Crystal; Space group; Functional; Lattice contribution to the permittivity ε_latt
Ba3Pb2(NdO3)3Cl; C222_1; ML-r2SCAN; 27.9
LaV(BO3)2; R-3; ML-r2SCAN; 12.1